Surrogate-model predictions

Within estimated r²SCAN+rVV10, the cubic Al (111)/hexagonal NbB2 (0001) interface is found to have a work of separation of 4.18 J/m². Within estimated r²SCAN+rVV10, the orthorhombic SiSe2 (100)/trigonal BaSb2O6 (11-20) interface is found to have a work of separation of 0.22 J/m².